a Pd (111)/NaTaO$_3$ (120) stack was studied in ML-r2SCAN+rVV10 with HSE06 band edges, where its n-type SBH equals 0.85 eV.

Within ML-r2SCAN+rVV10 with HSE06 band edges, a Cu (001)/ZnTiO$_3$ (0001) stack is found to have an n-type SBH of 1.83 eV.